Values estimated by a neural network for possibly hypothetical materials (not simulated directly).

| crystal | method | remark | estimated optical band gap Eg from the Tauc plot [eV] |
|---|---|---|---|
| amorphous As45Ge18Sn11Te26 | ML-r2SCAN with HSE06's shift | a learned potential made the glass; this method failed a lab check | 0.40 |
| amorphous Al0.75Mg0.15Hf0.1O0.59N0.59 | ML-r2SCAN with HSE06's shift | a learned potential made the glass; this method failed a lab check | 4.05 |
| amorphous Ge81B16Si3 oxide | ML-r2SCAN with HSE06's shift | a learned potential made the glass; this method failed a lab check | 5.22 |
| amorphous Ge30Se47Te23 | ML-r2SCAN with HSE06's shift | a learned potential made the glass; this method failed a lab check | 1.09 |